Approximate values: calculated results with some random noise added.

The short answer is that the approximate DFT-r2SCAN lowest total energy found for defects 5.68 Å apart minus that of the nearest pair in the 0 charge state for the Al-P pair (Al_Ge–P_Ge) in germanium is 0.37 eV.
If you need the interfacial segregation energy (Si bulk reference) for Be in place of Si at the interface of GaP on Si(001) (0.84×10¹⁴ per cm²), approximate DFT-r2SCAN gives about -1.4 eV.
System: Ni in Pt at 400 K; functional: approximate DFT-r2SCAN; ΔG_seg (bulk → GB): -0.07 eV.
Approximate DFT-HSE06 puts the interfacial segregation energy relative to bulk InP for Bi in place of As or P at the interface of In0.5Ga0.5As on InP(001) (1.43×10¹⁴ per cm²) at about -0.04 eV.
For the energy change on moving the impurity from the main interface site to the Ga site in the bulk of Al0.5Ga0.5As of Si in place of Al or Ga at the interface of Al0.5Ga0.5As on GaAs(001) (1.56×10¹⁴ per cm²), approximate DFT-r2SCAN yields about -0.05 eV.
The predicted shift of the VBO and CBO (In0.5Al0.5P − In0.5Ga0.5P) for interfacial P-site As in the In0.5Al0.5P/In0.5Ga0.5P(001) heterostructure (1.55×10¹⁴ atoms/cm²), using approximate DFT-HSE06, is 0.00 eV.
In the approximate DFT-r2SCAN description of Tl replacing Ge or Si at the interface between Si0.5Ge0.5 and the Si(110) substrate (1.19×10¹⁴ atoms/cm²) (remark: the alloy is an ordered stand-in), the interfacial segregation energy (Si bulk reference) is about -0.15 eV.
For a vacancy of O next to interstitial H in Cu2O (Pn-3m) (remark: the atom fills the vacancy), the (+1/-1) transition level above the valence band at the approximate DFT-r2SCAN level of theory is 0.43 eV.
For 1L-α-In2Se3 (octahedral In down)/Nb(100) (remark: the sheet didn't stay whole), the unrelaxed separation energy per unit area expected from approximate r2SCAN+rVV10 is 6.0 J/m².
What does approximate r2SCAN with HSE06 band edges give for the Schottky barrier height for holes of the GaN(000-1)/CaAg interface (remark: this method failed its lab check)? about 2.4 eV.
